Compound; Symmetry; Case; Method; IP [eV]
CLiN2Na(111) slab; C222; from the bulk band edges; ML-DFT (r2SCAN); 4.58
As2Cd2O7(310) slab; C2/m; from the bulk band edges; ML-r2SCAN+U; 7.82